Surrogate-model predictions

When N on O's site next to interstitial Cu in anatase TiO2 is calculated with ML-HSE06, the energy released by the reaction N_O(+5) + Cu_i(+2) → N_O–Cu_i(+7) is -0.93 eV.